Surrogate-model predictions (not first-principles results):

ZrB2 on Ge(001) / ML-r2SCAN with HSE06 band edges (remark: this method failed a lab check) / Schottky barrier Φ_n: 0.5 eV
Ti₆₆Ba₃₄ metallic glass / ML-r²SCAN (remark: a learned potential made the glass; the modulus is about 15% above a fully relaxed glass's) / Young's modulus (Y): 26 GPa
amorphous Sc₀.₇Y₀.₃O₀.₉₁N₀.₃₉ on WSe₂ monolayer / ML-r2SCAN with hybrid band edges (remark: a learned potential made the glass; this method failed a lab check) / ΔE_c (insulator minus the semiconductor): 2.2 eV
a-(SnO₂)₀.₄₈(MgO)₀.₂₉(WO₃)₀.₁₃(ZnO)₀.₁ / ML-r2SCAN+rVV10 (remark: a learned potential made the glass) / Young's modulus (Y): 111 GPa
yttrium indium gallium oxide (Y₂InGaO₆) [P2₁/c] / ML-r²SCAN / optical dielectric constant: 4.2
C₅H₈N₄OS [P2₁/c] / ML-r2SCAN+rVV10 / hole mass: 8 m_e
amorphous Ge18As9Si7Se66 / ML-r2SCAN+rVV10 (remark: a learned potential made the glass) / energy of formation ΔE_f: -0.2 eV/atom
intermetallic Y₂AgIn₂ [Pmc2₁] / ML-r²SCAN / plasma frequency: 2.9 eV